Calculated results with some random noise added

| Compound | Case | Functional | Remark | Result |
|---|---|---|---|---|
| baddeleyite-type HfO2 | nearest-neighbor pair of an extra, interstitial F atom and Ti on the Hf site | approximate HSE06 | Ti_Hf–F_i can rearrange into a lower defect; F_i can rearrange into a lower defect | binding energy associated with Ti_Hf(-1) + F_i(-1) → Ti_Hf–F_i(-2) -0.27 eV |
| zinc-blende AlAs | Te on the As site paired with a missing As atom | approximate HSE06 | the host may rearrange around Te_As–v_As(-1); Te_As–v_As can rearrange into a lower defect | complex binding energy, Te_As(+1) + v_As(-1) + e⁻ → Te_As–v_As(-1) 1.3 eV |